Output of a DFT surrogate for possibly hypothetical materials (not calculations):

| crystal | symmetry | system | method | remark | result |
|---|---|---|---|---|---|
| SnHf3Sr4O12 | #2 | Ni atom occupying a Hf lattice site, under the most favorable growth conditions for the defect | ML-r2SCAN with HSE06 band edges | further charges may be stable | formation energy with the Fermi level at midgap 0.0 eV |
| WIn6O12 | #148 | Mg atom occupying an In lattice site, under the most favorable growth conditions for the defect | ML-r2SCAN with HSE06 band edges | further charges may be stable | formation energy with the Fermi level at midgap 1.3 eV |
| HfBa3F10 | #63 | Rb atom occupying a Ba lattice site, under the most favorable growth conditions for the defect | ML-r2SCAN with HSE06 band edges | further charges may be stable | formation energy with the Fermi level at midgap -1.5 eV |
| SnZnSiO5 | #62 | Si vacancy, under the most favorable growth conditions for the defect | ML-r2SCAN with HSE06 band edges | further charges may be stable | formation energy with the Fermi level at midgap 6.6 eV |
| SnS2 | #164 | Al atom occupying a Sn lattice site, under the most favorable growth conditions for the defect | ML-r2SCAN+rVV10 with HSE06 band edges | further charges may be stable | formation energy with the Fermi level at midgap 0.8 eV |
| MgB7 | Imma | interstitial H | an ML model of the study of a defect (r2SCAN, against HSE06's band edges) | further charges may be stable | defect formation energy at mid-gap under the most favorable growth conditions 1.0 eV |
| Mg3BN3 | #123 | Si atom occupying a B lattice site | an ML model of the study of a defect (r2SCAN, against HSE06's band edges, with one trapped carrier's self-interaction removed) | further charges may be stable | defect formation energy at mid-gap under the most favorable growth conditions 2.9 eV |
| ScZrN2O8 | #55 | interstitial H atom | an ML model of the study of a defect (r2SCAN, against HSE06's band edges) | further charges may be stable | defect formation energy at mid-gap under the most favorable growth conditions 0.9 eV |
| ZnCa2O3 | #36 | Li atom occupying a Ca lattice site, under the most favorable growth conditions for the defect | ML-r2SCAN with HSE06 band edges | further charges may be stable | formation energy with the Fermi level at midgap 0.2 eV |
| AsTeSb | #14 | C atom occupying an As lattice site, under the most favorable growth conditions for the defect | ML-r2SCAN+rVV10 with HSE06 band edges | further charges may be stable | formation energy with the Fermi level at midgap 2.8 eV |
| KMg2BiTe | Pnma | interstitial Pb | an ML model of the study of a defect (r2SCAN, against HSE06's band edges, with one trapped carrier's self-interaction removed) | further charges may be stable | defect formation energy at mid-gap under the most favorable growth conditions 2.1 eV |
| InKCl3 | #147 | In vacancy | an ML model of the study of a defect (r2SCAN+rVV10, against HSE06's band edges, with one trapped carrier's self-interaction removed) | further charges may be stable | defect formation energy at mid-gap under the most favorable growth conditions 2.6 eV |
| AlSe | #160 | Se vacancy, under the most favorable growth conditions for the defect | ML-r2SCAN+rVV10 with HSE06 band edges | further charges may be stable | formation energy with the Fermi level at midgap 2.0 eV |
| MgV2O6 | C2/m | interstitial B, in the growth that favours it most | ML-r2SCAN with HSE06 band edges | further charges may be stable | formation energy with the Fermi level at midgap 0.7 eV |
| Zr3Y4O12 | #2 | Mg atom occupying an Y lattice site, under the most favorable growth conditions for the defect | ML-r2SCAN with HSE06 band edges | further charges may be stable | formation energy with the Fermi level at midgap 0.4 eV |
| La3Cu3Bi4 | I-43d | Mg on La's site, in the growth that favours it most | ML-r2SCAN+rVV10 with HSE06 band edges | further charges may be stable | formation energy with the Fermi level at midgap 1.0 eV |
| Bi4Mg9Ca3Te18 | #215 | F atom occupying a Te lattice site, under the most favorable growth conditions for the defect | ML-r2SCAN+rVV10 with HSE06 band edges | further charges may be stable | formation energy with the Fermi level at midgap 1.6 eV |
| AlGa7As8 | #216 | Ge atom occupying an As lattice site | an ML model of the study of a defect (r2SCAN, against HSE06's band edges) | further charges may be stable | defect formation energy at mid-gap under the most favorable growth conditions 0.2 eV |
| Y4CaSi3O13 | #147 | In atom occupying an Y lattice site, under the most favorable growth conditions for the defect | ML-r2SCAN with HSE06 band edges | further charges may be stable | formation energy with the Fermi level at midgap 0.4 eV |
| TbKO2 | #166 | K vacancy, under the most favorable growth conditions for the defect | ML-r2SCAN+rVV10 with HSE06 band edges | further charges may be stable | formation energy with the Fermi level at midgap -0.3 eV |
| ZnCdMg2S4 | #121 | Al atom occupying a Zn lattice site, under the most favorable growth conditions for the defect | ML-r2SCAN with HSE06 band edges | further charges may be stable | formation energy with the Fermi level at midgap -0.6 eV |
| Ca3Ga3Ge2TaO14 | P321 | interstitial C | an ML model of the study of a defect (r2SCAN, against HSE06's band edges) | further charges may be stable | defect formation energy at mid-gap under the most favorable growth conditions 2.4 eV |
| ZnDy2S4 | #62 | In atom occupying a Dy lattice site, under the most favorable growth conditions for the defect | ML-r2SCAN with HSE06 band edges | further charges may be stable | formation energy with the Fermi level at midgap 0.2 eV |